Machine-learning estimates, not calculations

ML-HSE06 run on theta-Al2O3, S_O-H_i pair (remark: shallow levels aren't counted) finished: transition level above valence band (+3/+1) = 0.62 eV
ML-predicted HSE06 run on sinoite (Si2N2O), Sn substituting for Si beside substitutional C on the N sublattice (remark: shallow levels aren't counted) finished: transition level for +1/0 relative to the VBM = 0.39 eV
ML-estimated HSE06 run on wurtzite AlN, nearest-neighbor pair of substitutional Y on the Al sublattice and In on the Al site (remark: shallow levels aren't counted) finished: thermodynamic charge transition level (+1/0) from the valence band = 0.13 eV
ML-HSE06 run on wurtzite GaN, Be on Ga's site next to Re on Ga's site (remark: shallow levels aren't counted) finished: (0/-1) level measured from the valence band maximum = 2.97 eV